# Surrogate-model predictions for known or invented materials

non-crystalline Si₂₃.₃Y₁₁.₈Al₄.₃O₄₀N₂₀.₆
functional: ML-r2SCAN+rVV10
remark: a learned potential made the glass
E: 126 GPa